Approximate values from a learned model for known or invented materials:

Task: estimate the ML-r²SCAN+rVV10 result for zirconium phosphorus oxynitride glass (P/(Zr+P) = 0.4, N/(N+O) = 0.25) (remark: a learned potential made the glass).
Answer: formation energy -2.7 eV/atom

Q: What does an ML model of the study of adsorption in HSE06 (starting from r²SCAN's structures) give for the (230) surface of Sr2Mg3S5 (Pmn21)?
A: The adsorption energy of H by HSE06 is 1.3 eV.

Task: estimate the ML-r2SCAN result for Ba₆Y₂Lu₄O₁₅ (C2/m, No. 12).
Answer: predicted band gap 3.3 eV

Q: What does an ML model of a learned potential give for Sb-Ge glass (25 at.% Ge, balance Sb)?
A: The density is 5.6 g/cm³.

Q: What does an ML model of the study of a defect (r²SCAN, against HSE06's band edges, with one trapped carrier's self-interaction removed) give for an interstitial lithium atom (Liᵢ) in Sc₂Mo₃O₁₂ (Pbcn, No. 60) (remark: further charges may be stable)?
A: The defect's formation energy in mid-gap, under the growth that favours it is -0.7 eV.

Task: estimate the ML-r²SCAN with hybrid band edges result for a-Be₂Au₂O₅/GaN (remark: a learned potential made the glass; this method failed a lab check).
Answer: electron barrier 0.7 eV

Q: What does ML-r²SCAN+rVV10 give for Zn₆Bi₃BO₁₂ (P4̄, No. 81)?
A: The hole mass is 4 m_e.

Task: estimate the ML-r²SCAN+rVV10 with HSE06 band edges result for a Zr₂InN (0001) [P6₃/mmc] contact to GaCoBi (100) [F4̄3m] (remark: this method failed a lab check).
Answer: electron barrier 0.4 eV